Machine-learning estimates, not calculations

{"formula": "Si2N2O", "sg": "Cmc21", "case": "Ru migration by the interstitial mechanism, orthorhombic, charge +2", "xc": "ML-predicted DFT-r2SCAN", "migration barrier [eV]": 0.97}
{"formula": "tetragonal ZrO2", "case": "In–vacancy pair moving on the Zr sublattice, charge state -5", "xc": "ML-estimated DFT-r2SCAN", "migration barrier [eV]": 2.84}
{"formula": "AlAs", "sg": "F-43m", "case": "Sb migration by the interstitial mechanism, zinc-blende, charge +1", "xc": "surrogate DFT-r2SCAN", "migration barrier [eV]": 0.87}
{"formula": "4H-SiC", "case": "La–vacancy pair moving on the C sublattice, charge state -1", "xc": "ML-estimated DFT-HSE06", "migration barrier [eV]": 4.88}